Values estimated by a neural network (not simulated directly)

At the ML-r2SCAN+rVV10 with HSE06 band edges level, Fd-3m YNi2(111) on Cm InGa3N4(010) [wurtzite (11-20)] (remark: this method failed a lab check) shows an electron barrier of 0.37 eV.